Formula & Space group & Case & Functional & Result \\
\hline
ZnCs3I5 & I4/mcm & - & ML-HSE06 & predicted least direct gap with spin-orbit coupling 3.94 eV \\
Na2MoO6H6 & P2_1/c & - & ML-r2SCAN & vibrational free energy (600 K) 66 meV/atom \\
In0.5Ga0.5As/Hg0.25Mg0.75Se on InP(110) & - & - & ML-HSE06+SOC & predicted second layer's gap 2.15 eV \\
Pt4Sr2P3Ge & P-4m2 & - & ML-r2SCAN & states at the Fermi level 0.518 per eV per atom \\
body-centered cubic Ta(110)/hexagonal Pd2Ge(10-10) junction & - & - & ML-r2SCAN+rVV10 & contact potential 0.28 eV \\
Cs4GeP4S12 & C2/c & 300 K & ML-r2SCAN+rVV10 & median speed (heat carriers) 1.40 km/s \\
BaPb3Ge & Cm & - & ML-r2SCAN & permittivity at 633 nm (ε1) -3.6 \\
ErFe3Ge2Pd15 & P2_12_12_1 & - & ML-r2SCAN & plasmonic quality −ε1/ε2 at 633 nm 0.16 \\
Ir(111)/NaTaO3(001) & - & - & ML-r2SCAN+rVV10 & spacing 1.98 Å \\
Co12Mn5ScCa5Ge & Cmmm & - & ML-r2SCAN & resistivity times mean free path along worst axis 54 ×10⁻¹⁶ Ω m² \\
Nb3GeN & Cmcm & - & ML-r2SCAN & density 8.38 g/cm³ \\
Zr5BaP6 & P-3m1 & - & ML-r2SCAN & lowest plasmon 16.6 eV \\
TaLa2Ge & P2_1/m & - & ML-r2SCAN & unscreened plasma energy of free electrons 2.33 eV \\
Eu2SrK6Ge3Br18 & P2_1/m & - & ML-r2SCAN+rVV10 shifted to the HSE06 gap & birefringence at 589 nm 0.028 \\
TlKCO3 & P-3m1 & - & ML-r2SCAN & vibrational free energy (200 K) 53.3 meV/atom \\
Rb3NiH5 & P4/mbm & - & ML-r2SCAN shifted to the HSE06 gap & Abbe number 20.5 \\